Neural-network predictions for known or invented materials (not calculations):

| Compound | Space group | Case | Method | Remark | Result |
|---|---|---|---|---|---|
| Li3AgF6 | R3 | interstitial Ag, in the growth that favours it most | ML-r2SCAN with HSE06 band edges | further charges may be stable | ΔH_f (E_F = E_VBM + E_g/2) 1.13 eV |
| Rb2Ga2FeSn2Hg | P21 | Fe vacancy, in the growth that favours it most | ML-r2SCAN with HSE06 band edges | further charges may be stable | ΔH_f (E_F = E_VBM + E_g/2) 0.80 eV |
| LaBi3S6 | P21/m | Bi on S's site, in the growth that favours it most | ML-r2SCAN+rVV10 with HSE06 band edges | further charges may be stable | ΔH_f (E_F = E_VBM + E_g/2) 1.13 eV |
| O3SZr | No. 55 | N_O defect | an ML model of the study of a defect (r2SCAN, against HSE06's band edges) | further charges may be stable | ΔE_f of the defect at midgap under optimal growth conditions for its formation 2.29 eV |
| Mg3TiGaAs2Se8 | P1 | Se vacancy, in the growth that favours it most | ML-r2SCAN+rVV10 with HSE06 band edges | further charges may be stable | ΔH_f (E_F = E_VBM + E_g/2) 1.99 eV |
| Sr3W2O9 | C2/c | Te on Sr's site, in the growth that favours it most | ML-r2SCAN with HSE06 band edges | further charges may be stable | ΔH_f (E_F = E_VBM + E_g/2) 0.51 eV |
| gallium zirconium fluoride GaZrF5 | No. 15 | Ga_i defect, in the growth regime where the defect forms most readily | ML-r2SCAN with HSE06 band edges | further charges may be stable | ΔH_f (E_F = E_VBM + E_g/2) 1.27 eV |
| Ca2TiO4 | I4/mmm | interstitial H, in the growth that favours it most | ML-r2SCAN with HSE06 band edges | further charges may be stable | ΔH_f (E_F = E_VBM + E_g/2) 0.06 eV |
| silver cadmium indium sulfide AgCd2InS4 | No. 121 | Fe_In defect, in the growth regime where the defect forms most readily | ML-r2SCAN+rVV10 with HSE06 band edges | further charges may be stable | ΔH_f (E_F = E_VBM + E_g/2) 0.42 eV |
| indium titanate | No. 62 | In-site vanadium, in the growth regime where the defect forms most readily | ML-r2SCAN with HSE06 band edges | further charges may be stable | ΔH_f (E_F = E_VBM + E_g/2) -0.52 eV |
| pyrite-type platinum dinitride | - | H_i defect, in the growth regime where the defect forms most readily | ML-r2SCAN with HSE06 band edges | further charges may be stable | ΔH_f (E_F = E_VBM + E_g/2) 3.21 eV |
| Ge(SeO3)2 | P21/c | F on O's site, in the growth that favours it most | ML-r2SCAN with HSE06 band edges | further charges may be stable | ΔH_f (E_F = E_VBM + E_g/2) 1.05 eV |